C2 Rh1 Th1 [Amm2]
functional: ML-r²SCAN
E<sub>coh</sub>: 7.0 eV/atom

Ni3 Ru1 Ti8 [P4/mmm]
functional: ML-r²SCAN
universal anisotropy: 0.3